Approximate values: calculated results with some random noise added.

For S<sub>i</sub> migration in zirconium silicate (I4<sub>1</sub>/amd, no. 141, zircon-type, doubly negative) (remark: In r2SCAN a form with the displaced host atom further from the guest, or the host further rearranged, lies up to 0.7 eV below the lowest compact form), the migration energy along [0 0 1] at the approximate HSE06 hybrid DFT level of theory is 0.13 eV.
For a system consisting of MoTeSe on ZrS2, the approximate r2SCAN+rVV10 with HSE06 band edges conduction band offset ΔE<sub>c</sub> (positive if lower in ZrS<sub>2</sub>) is about 0.61 eV.
Within the approximate HSE06 hybrid DFT approximation, the (1+/0) defect level above the top of the valence band for C at the N position neighboring C at the N position (C<sub>N</sub>–C<sub>N</sub>) in boron nitride (F-43m, no. 216) takes the value about 0.16 eV.
The migration barrier in all three dimensions for vacancy-assisted diffusion of substitutional Sn on Ga sites in gallium arsenide (doubly negative), according to approximate HSE06 hybrid DFT, is about 1.91 eV.
We report the approximate HSE06 with spin–orbit coupling conduction band offset ΔE<sub>c</sub> (positive if lower in In<sub>0.8125</sub>Ga<sub>0.1875</sub>As) for the InGaAs (In content 81.25%)/AlSb heterojunction on a (110) AlSb substrate (remark: a layer has next to no gap) as 1.60 eV.
For In0.5Al0.5As0.4375P0.5625/In0.3125Ga0.6875As0.875P0.125 on InP(001), approximate HSE06 with spin–orbit coupling gives the conduction band offset ΔE<sub>c</sub> (positive if lower in In<sub>0.5</sub>Al<sub>0.5</sub>As<sub>0.4375</sub>P<sub>0.5625</sub>) as -0.68 eV.
As for interstitial O neighboring interstitial O (O<sub>i</sub>–O<sub>i</sub>) in ferroelectric orthorhombic hafnia, the (0/2−) defect level below the bottom of the conduction band with approximate HSE06 hybrid DFT comes out at about 3.60 eV.
Within the approximate HSE06 hybrid DFT approximation, the metastable (2+/1+) defect level above the top of the valence band for interstitial O neighboring interstitial O (O<sub>i</sub>–O<sub>i</sub>) in IGZO (P2/m, no. 10, compositionally ordered alloy) takes the value about 0.67 eV.
Modelling vacancy-assisted diffusion of substitutional Nb on Rh sites in rhodium metal with approximate r2SCAN meta-GGA, one finds that the Q<sub>d</sub> is about 4.5 eV.
With exchange and correlation described by approximate r2SCAN+rVV10 with HSE06 band edges, the valence band offset ΔE<sub>v</sub> (positive if lower in Ca(OH)<sub>2</sub>) for Ca(OH)2 on Mo0.25W0.75S2 (remark: this method failed a lab check: barrier for holes) is about 0.16 eV.
In the case of Au on Si's site next to interstitial Mn in diamond cubic Si (Fd-3m), the E<sub>b</sub> (neutral defects, isolated defects minus complex) from approximate HSE06 hybrid DFT is about 2.3 eV.
